Estimates for ideal, clean interfaces

compound & functional & remark & work of separation [J/m²] \\
\hline
P-62m Pd2Si(11-21) on P63/mmc Ta4AlC3(0001) & ML-predicted r2SCAN+rVV10 & - & 4.01 \\
CaS(100)/cubic GaN(100) interface & ML-predicted r2SCAN+rVV10 & - & 1.11 \\
Ca$_3$SiO(001)/GaP(110) interface & ML-predicted r2SCAN+rVV10 & - & 1.31 \\
LaNbO$_4$(110)/AlN(0001)A interface & ML-predicted r2SCAN+rVV10 & - & 1.89 \\
TaS$_2$(0001)/MgCN$_2$(11$\bar{2}$0) interface & ML-predicted r2SCAN+rVV10 & this method failed a lab check: work of separation & 0.37 \\
R-3m Ti5Al2C3(0001) on Pm-3m RbHgF3(110) & ML-predicted r2SCAN+rVV10 & this method failed a lab check: work of separation & 4.84 \\
Cu$_2$ZnSiS$_4$(010)/BaGeO$_3$(001) interface & ML-predicted r2SCAN+rVV10 & - & 0.45 \\
TiAl(001)/Ta$_2$B(101) interface & ML-predicted r2SCAN+rVV10 & - & 4.89 \\
Ir(110)/NaI(100) interface & ML-predicted r2SCAN+rVV10 & this method failed a lab check: work of separation & 0.84 \\
ThNi$_2$(0001)/CsICl$_2$(11$\bar{2}$0) interface & ML-predicted r2SCAN+rVV10 & this method failed a lab check: work of separation & 2.66 \\
P63/mmc VP(10-10) on I4/mmm Sr2TiO4(001) & ML-predicted r2SCAN+rVV10 & this method failed a lab check: work of separation & 0.44 \\
ZnGa$_2$Te$_4$(100)/NaBr(100) interface & ML-predicted r2SCAN+rVV10 & - & 0.17 \\
SrTl(111)/Ag(110) interface & ML-predicted r2SCAN+rVV10 & - & 1.64 \\
Be(0001) on a Sc$_2$Si$_2$O$_7$(110) substrate & ML-predicted r2SCAN+rVV10 & this method failed a lab check: a work of adhesion's change between two substrates & 0.78 \\
Hf(0001) on CaMoO4(112) (scheelite structure) & ML-predicted r2SCAN+rVV10 & this method failed a lab check: a work of adhesion's change between two substrates & 2.97 \\
CaF$_2$(111)/LuNbO$_4$(22$\bar{1}$) interface & ML-predicted r2SCAN+rVV10 & - & 1.05 \\
TiAl$_3$(101)/Rb$_2$S$_3$(110) interface & ML-predicted r2SCAN+rVV10 & this method failed a lab check: work of separation & 1.56 \\
Na(110) on Si2N2O(010) (sinoite structure) & ML-predicted r2SCAN+rVV10 & this method failed its lab check & 1.41 \\
Pt(001) on a ZrC(110) substrate & ML-predicted r2SCAN+rVV10 & this method has passed no lab check, and failed one on pairs that react & 4.92 \\
P6422 TaSi2(10-11) on P-6m2 ZrTe(11-20) & ML-predicted r2SCAN+rVV10 & - & 2.06 \\
R-3m Ti5Al2C3(0001) on Pm-3m ErMg(100) & ML-predicted r2SCAN+rVV10 & - & 2.97 \\
LaFeO$_3$(100)/Ga$_2$Se$_3$(010) interface & ML-predicted r2SCAN+rVV10 & - & 1.19 \\
P63/mcm Hf5Ge3(10-10) on I41/a SrWO4(001) & ML-predicted r2SCAN+rVV10 & this method failed a lab check: work of separation & 1.92 \\
CuAu(110)/AuSn(10$\bar{1}$0) interface & ML-predicted r2SCAN+rVV10 & - & 1.79 \\